Estimates for ideal, clean interfaces

crystal, method, remark, work of separation W_sep [J/m^2]
interface between NiAl(110) and CaCO3(10−14), surrogate r²SCAN+rVV10, this method failed a lab check: a work of adhesion's change between two substrates, 0.64